Y$_{6}$Fe$_{13}$Sn (#140), (101) surface plane / ML-r2SCAN / γ$_{surf}$: 1.6 J/m^2
In$_{0.1875}$Ga$_{0.8125}$P–AlAs$_{0.625}$P$_{0.375}$ heterointerface, strained to GaAs$_{0.9375}$Sb$_{0.0625}$ (001) / ML-HSE06 + spin-orbit coupling (remark: this method failed a lab check) / valence band offset (In$_{0.1875}$Ga$_{0.8125}$P relative to AlAs$_{0.625}$P$_{0.375}$): 0.3 eV
Cr$_{2}$Pd$_{9}$Sn (#146) / ML-r2SCAN / formation energy: -0.2 eV atom⁻¹
gallium vanadate (#63), nitrogen substitutional on oxygen / ML-r2SCAN with HSE06 band edges (remark: further charges may be stable) / trap level E$_{t}$ − E$_{v}$ (0/-): 2.3 eV
Ag(111)/CuInSe$_{2}$(101) / ML-r2SCAN+rVV10 (remark: this method failed a lab check) / work of interfacial separation: 1.0 J/m^2
Ag2WTe4 (I-42m) / ML-r2SCAN / formation energy: 0.0 eV atom⁻¹
bilayer NiCuP2S6 / ML-r2SCAN+rVV10 (remark: this method failed a lab check) / interlayer separation energy: 0.27 J/m^2
LiSmTiO4 (P4/nmm) / ML-r2SCAN / conduction-band effective mass: 0.9 m₀
Ti$_{0.65}$Ta$_{0.18}$Ba$_{0.17}$O$_{1.92}$ glass / ML-r2SCAN+rVV10 (remark: a learned potential made the glass) / E: 93 GPa
Cs$_{2}$Tl$_{8}$LuCo$_{9}$Ge$_{10}$O$_{40}$ (#81) / ML-HSE06 / ε$_{inf}$: 3.3
HfW2 on GaN(000-1) / ML-r2SCAN / specific interface energy γ$_{i}$: -0.7 J/m^2
Ce$_{2}$HfW$_{3}$C$_{6}$ (#141), (001) surface plane / ML-r2SCAN / γ$_{surf}$: 1.5 J/m^2
Y3ScIn (Cmcm) / ML-r2SCAN / Drude plasma frequency: 2.0 eV
In$_{0.25}$Ga$_{0.75}$N–In$_{0.1875}$Al$_{0.8125}$N heterointerface, strained to GaN (0001) / ML-HSE06 + spin-orbit coupling (remark: this method failed a lab check) / conduction band offset (In$_{0.1875}$Al$_{0.8125}$N relative to In$_{0.25}$Ga$_{0.75}$N): 1.0 eV
Ti$_{2}$GeO$_{6}$ (#9) / ML-r2SCAN+rVV10 / predicted band gap E$_{g}$: 3.3 eV
Mg$_{35}$S$_{29}$Te$_{36}$ glass / ML-r2SCAN with HSE06's shift (remark: a learned potential made the glass; this method failed a lab check) / predicted Tauc gap energy E$_{T}$: 1.6 eV
Sc$_{3}$Ir (#19) / ML-r2SCAN / formation energy: -0.7 eV atom⁻¹
barium zirconium sulfide (#167), potassium substitutional on barium, in the growth that favours it most / ML-r2SCAN with HSE06 band edges (remark: further charges may be stable) / formation energy (E$_{F}$ = E$_{g}$/2): 0.4 eV
strontium metatantalate (#162), tungsten substitutional on tantalum / ML-r2SCAN with HSE06 band edges (remark: further charges may be stable) / trap level E$_{t}$ − E$_{v}$ (0/-): 4.8 eV
C$_{16}$H$_{19}$N$_{2}$Sb (#2), neutral vacancy on the carbon sublattice, C-rich / ML-r2SCAN / formation energy E$_{f}$: 0.1 eV
RaGa2GeSe3S3 (Cc) / ML-r2SCAN / modulus of elasticity in shear: 16 GPa
ordered Hf$_{1.5}$Ti$_{1.5}$Ge$_{2}$ (#74), (013) surface plane / ML-PBEsol / γ$_{surf}$: 2.0 J/m^2
ZrGeTe$_{4}$ (#36), neutral vacancy on the tellurium sublattice, Te-rich / ML-r2SCAN+rVV10 / formation energy E$_{f}$: 1.4 eV
Sc$_{2}$PtGe (#11) / ML-r2SCAN / Drude plasma frequency: 1.8 eV